Surrogate-model predictions for real and hypothetical materials:

## Mg6Zn2PN (space group Fm-3m)
ML-DFT-r2SCAN results
average sound velocity: 4.01 km/s